ML-DFT-r2SCAN predicts that amorphous lanthanum silicon tantalum oxide (Si/(La+Si+Ta) = 0.4, Ta/(La+Si+Ta) = 0.04) (remark: a learned potential made the glass) has an energy of formation of -3.4 eV/atom.
ML-DFT-r2SCAN predicts that amorphous Si81Sc19 oxynitride with 35% N (remark: a learned potential made the glass) has an energy of formation of -2.3 eV/atom.